Learned estimates of DFT results (not first-principles results):

ML-DFT (PBEsol) run on (011) Mg3RhZn surface in Pmma, #51 finished: work function φ = 3.53 eV